Machine-learning estimates, not calculations

Q: What does ML-estimated HSE06 give for the Mo_Zr substitutional defect and the In_Zr substitutional defect on neighbouring sites in monoclinic ZrO2?
A: The binding energy associated with In_Zr(-1) + Mo_Zr(+1) → In_Zr–Mo_Zr(0) is 0.33 eV.

Q: What does ML-predicted HSE06 give for the Al_Zr-Mg_Zr complex in HfZrO4 (Pc) (an ordered alloy)?
A: The E_B (neutral) is 1.42 eV.

Q: What does ML-predicted HSE06 give for the Na_Hf-Cu_i complex in monoclinic HfO2 (remark: shallow levels aren't counted)?
A: The ε(+2/+1) referenced to the valence band edge is 0.69 eV.

Task: estimate the surrogate HSE06 result for Ga on O's site next to Li on Al's site in α-Al2O3 (remark: shallow levels aren't counted).
Answer: (-2/-3) level measured from the valence band maximum 5.43 eV

Q: What does surrogate HSE06 give for the Cl_Si-Sc_Si complex in c-Si?
A: The binding energy (attraction positive) for Cl_Si(+3) + Sc_Si(-1) → Cl_Si–Sc_Si(+2) is 2.45 eV.

Q: What does ML-estimated HSE06 give for Ca migration by the interstitial mechanism in SiC (P63mc) (4H, charge +2)?
A: The diffusion barrier is 2.43 eV.

Task: estimate the estimated HSE06 result for a complex of a K atom at an interstitial site and a Li_i interstitial in rutile TiO2 (P42/mnm).
Answer: binding energy (positive if they attract) (K_i(+1) + Li_i(+1) → K_i–Li_i(+2)) 0.01 eV

Q: What does surrogate HSE06 give for a nearest-neighbor pair of an I atom occupying an O site and substitutional Ag on the Zn sublattice in wurtzite ZnO (P63mc) (remark: shallow levels aren't counted)?
A: The ε(+3/+2) − E_V is 0.13 eV.

Task: estimate the estimated HSE06 result for In on C's site next to Si on C's site in diamond.
Answer: reaction energy gain for In_C(+1) + Si_C(0) → In_C–Si_C(+1) 0.84 eV

Task: estimate the surrogate HSE06 result for C substituting for Sb next to substitutional Ti on the Ga sublattice in zinc-blende GaSb.
Answer: neutral binding energy 1.03 eV

Task: estimate the ML-HSE06 result for a missing O atom beside a Ni_Sc substitution in bixbyite Sc2O3.
Answer: stabilization energy of the pair in Ni_Sc(-1) + v_O(0) → Ni_Sc–v_O(-1) 1.02 eV

Task: estimate the ML-estimated HSE06 result for the 1NN complex of Zn at a site normally held by Si with the C_O substitutional defect in α-quartz SiO2 (remark: shallow levels aren't counted).
Answer: thermodynamic -2/-3 level above the valence band 6.63 eV

Task: estimate the ML-estimated HSE06 result for a single Na interstitial directly beside an interstitial H atom in crystalline InGaZnO4, with Ga and Zn ordered in rows.
Answer: Fermi-level-dependent binding energy at the valence band's top -0.16 eV

Task: estimate the ML-HSE06 result for a single Nb atom replacing Al as a nearest neighbour of one Mo atom in place of a host Al atom in 2H-AlN.
Answer: charge-conserving binding energy for Mo_Al(-1) + Nb_Al(0) → Mo_Al–Nb_Al(-1) 1.15 eV

Q: What does estimated HSE06 give for the first-neighbour pair formed by the Ni-on-La substitution and the Mn_Al substitutional defect in rhombohedral LaAlO3?
A: The charge-conserving binding energy for Mn_Al(+1) + Ni_La(0) → Mn_Al–Ni_La(+1) is 0.69 eV.

Task: estimate the surrogate r2SCAN result for the -1 state of Cl_i in rock-salt MgO.
Answer: energy barrier for diffusion (excluding formation) 1.08 eV